Properties predicted by machine learning for real and hypothetical materials (not calculations)

According to ML-r2SCAN, glassy FeLaB (atomic ratio Fe:La:B = 62:6:32) (remark: a learned potential made the glass; the modulus is about 15% above a fully relaxed glass's) has a Young modulus of 160 GPa.

At the ML-r2SCAN+rVV10 level, Zr–Al–Te–O glass (23.8 at.% Zr, 6.5 at.% Al, 4.1 at.% Te and 65.6 at.% O) (remark: a learned potential made the glass) shows a Young modulus of 123 GPa.

At the ML-r2SCAN+rVV10 level, InHfS glass (atomic ratio In:Hf:S = 19:3:78) (remark: a learned potential made the glass) shows a Young modulus of 24 GPa.

At the ML-r2SCAN level, glassy MgCoGaGe (atomic ratio Mg:Co:Ga:Ge = 41:27:9:23) (remark: a learned potential made the glass; the modulus is about 15% above a fully relaxed glass's) shows a Young modulus of 77 GPa.

At the ML-r2SCAN+rVV10 level, WTeSe glass (atomic ratio W:Te:Se = 40:17:43) (remark: a learned potential made the glass) shows a Young modulus of 49 GPa.

According to ML-r2SCAN+rVV10, amorphous Ti46Ga46Ge8 oxide (remark: a learned potential made the glass) has a Young modulus of 110 GPa.

At the ML-r2SCAN+rVV10 level, Sn–Zn–Ge–O glass (23 at.% Sn, 11.1 at.% Zn, 3 at.% Ge and 63 at.% O) (remark: a learned potential made the glass) shows a Young modulus of 116 GPa.

According to ML-r2SCAN+rVV10, amorphous Si51B26Ba23 oxynitride with 48% N (remark: a learned potential made the glass) has a Young modulus of 74 GPa.

At the ML-r2SCAN+rVV10 level, GeAsTe glass (atomic ratio Ge:As:Te = 48:30:22) (remark: a learned potential made the glass) shows a Young modulus of 41 GPa.

According to ML-r2SCAN+rVV10, Zr–Si–Al–O glass (25.5 at.% Zr, 4.4 at.% Si, 4.1 at.% Al and 66 at.% O) (remark: a learned potential made the glass) has a Young modulus of 130 GPa.

At the ML-r2SCAN+rVV10 level, amorphous Al63P21Mg9Si7 oxide (remark: a learned potential made the glass) shows a Young modulus of 109 GPa.

According to ML-r2SCAN+rVV10, La–Ti–O glass (36.2 at.% La, 3.1 at.% Ti and 60.6 at.% O) (remark: a learned potential made the glass) has a Young modulus of 79 GPa.

At the ML-r2SCAN+rVV10 level, amorphous Ge53Sb8Se39 (remark: a learned potential made the glass) shows a Young modulus of 39 GPa.

At the ML-r2SCAN+rVV10 level, Al–La–B–O–N glass (33.6 at.% Al, 5.3 at.% La, 5.3 at.% B, 34.6 at.% O and 21.2 at.% N) (remark: a learned potential made the glass) shows a Young modulus of 146 GPa.

According to ML-r2SCAN+rVV10, GeSiTeSe glass (atomic ratio Ge:Si:Te:Se = 33:25:23:19) (remark: a learned potential made the glass) has a Young modulus of 38 GPa.

According to ML-r2SCAN+rVV10, SiC₁.₉₆N₁.₀₄ glass (ρ = 3.157 g/cm³) (remark: a learned potential made the glass) has a Young modulus of 362 GPa.

According to ML-r2SCAN+rVV10, Hf–Nb–O–N glass (26.9 at.% Hf, 6.3 at.% Nb, 61.5 at.% O and 5.3 at.% N) (remark: a learned potential made the glass) has a Young modulus of 144 GPa.

At the ML-r2SCAN+rVV10 level, AgAsSe glass (atomic ratio Ag:As:Se = 4:43:53) (remark: a learned potential made the glass) shows a Young modulus of 18 GPa.

At the ML-r2SCAN+rVV10 level, InGeSiSb glass (atomic ratio In:Ge:Si:Sb = 17:2:60:21) (remark: a learned potential made the glass) shows a Young modulus of 67 GPa.

At the ML-r2SCAN+rVV10 level, FeO glass (atomic ratio Fe:O = 88:12, ρ = 2.329 g/cm³) (remark: a learned potential made the glass) shows a Young modulus of 162 GPa.

According to ML-r2SCAN+rVV10, amorphous Sn27Ge7Ta66 (remark: a learned potential made the glass) has a Young modulus of 125 GPa.

At the ML-r2SCAN+rVV10 level, amorphous Ga68Zn32 oxide (remark: a learned potential made the glass) shows a Young modulus of 103 GPa.

According to ML-r2SCAN+rVV10, Zr–La–Hf–Ta–O glass (17.3 at.% Zr, 7.4 at.% La, 4.7 at.% Hf, 4.4 at.% Ta and 66.2 at.% O) (remark: a learned potential made the glass) has a Young modulus of 118 GPa.

At the ML-r2SCAN+rVV10 level, Te–Pb–Ge–Zr–O glass (14.1 at.% Te, 11.5 at.% Pb, 7.8 at.% Ge, 3.7 at.% Zr and 62.8 at.% O) (remark: a learned potential made the glass) shows a Young modulus of 41 GPa.

At the ML-r2SCAN level, glassy NiHfB (atomic ratio Ni:Hf:B = 46:15:39) (remark: a learned potential made the glass; the modulus is about 15% above a fully relaxed glass's) shows a Young modulus of 184 GPa.

At the ML-r2SCAN+rVV10 level, amorphous Co59B41 oxynitride with 34% N (remark: a learned potential made the glass) shows a Young modulus of 91 GPa.

At the ML-r2SCAN+rVV10 level, La–Zr–Nb–Y–O–N glass (19.9 at.% La, 13.3 at.% Zr, 3.5 at.% Nb, 2.3 at.% Y, 45.1 at.% O and 15.8 at.% N) (remark: a learned potential made the glass) shows a Young modulus of 95 GPa.

According to ML-r2SCAN+rVV10, B–Si–P–O glass (15.9 at.% B, 10 at.% Si, 8.6 at.% P and 65.5 at.% O) (remark: a learned potential made the glass) has a Young modulus of 45 GPa.

According to ML-r2SCAN+rVV10, B–Si–O–N glass (21.1 at.% B, 20.3 at.% Si, 31.7 at.% O and 27 at.% N) (remark: a learned potential made the glass) has a Young modulus of 98 GPa.

According to ML-r2SCAN+rVV10, Zn–In–Si–Zr–O glass (20.3 at.% Zn, 7.9 at.% In, 7 at.% Si, 6.2 at.% Zr and 58.6 at.% O) (remark: a learned potential made the glass) has a Young modulus of 98 GPa.

According to ML-r2SCAN+rVV10, B–Te–Si–O glass (24.3 at.% B, 9 at.% Te, 4.1 at.% Si and 62.6 at.% O) (remark: a learned potential made the glass) has a Young modulus of 40 GPa.

According to ML-r2SCAN, CoNiB glass (atomic ratio Co:Ni:B = 47:9:44) (remark: a learned potential made the glass; the modulus is about 15% above a fully relaxed glass's) has a Young modulus of 217 GPa.